Estimates for ideal, clean interfaces

LaCuOS(102) (P4/nmm)/MgSe(100) (Fm3̄m) / surrogate r²SCAN+rVV10 / work of interfacial separation: 1.1 J m⁻²
KZnF₃(110) (Pm3̄m)/Rb₂HgO₂(001) (I4/mmm) / surrogate r²SCAN+rVV10 / work of interfacial separation: 0.3 J m⁻²
Ag(111) (Fm3̄m)/SrO(100) (Fm3̄m) / surrogate r²SCAN+rVV10 (remark: this method failed a lab check: work of separation) / work of interfacial separation: 0.7 J m⁻²
Pnma SrNbO3(010) on Pnnm RuP2(101) / surrogate r²SCAN+rVV10 (remark: this method failed a lab check: work of separation) / work of interfacial separation: 2.2 J m⁻²
YPtSb(110) (F4̄3m)/RbTmS₂(101̄1) (R3̄m) / surrogate r²SCAN+rVV10 / work of interfacial separation: 1 J m⁻²
P-6m2 LiPd(10-10) on R-3m CsICl2(10-11) / surrogate r²SCAN+rVV10 (remark: this method failed a lab check: work of separation) / work of interfacial separation: 1.9 J m⁻²
Nb₃Se₄(112̄0) (P6₃/m)/TbZn(100) (Pm3̄m) / surrogate r²SCAN+rVV10 / work of interfacial separation: 2.3 J m⁻²
ZnCl₂(100) (Pna2₁)/Rb₂PtS₂(011) (Immm) / surrogate r²SCAN+rVV10 / work of interfacial separation: 0.8 J m⁻²
NdCd(110) (Pm3̄m)/Sr₂NI(112̄0) (R3̄m) / surrogate r²SCAN+rVV10 (remark: this method failed a lab check: work of separation) / work of interfacial separation: 1.1 J m⁻²
CsF(100) (Fm3̄m)/SrSnO₃(010) (Pnma) / surrogate r²SCAN+rVV10 / work of interfacial separation: 1.5 J m⁻²
CaSe(100) (Fm3̄m)/LaOF(001) (P4/nmm) / surrogate r²SCAN+rVV10 / work of interfacial separation: 1.3 J m⁻²
Mo(110) (Im3̄m)/WC(101̄0) (P6̄m2) / surrogate r²SCAN+rVV10 / work of interfacial separation: 5.8 J m⁻²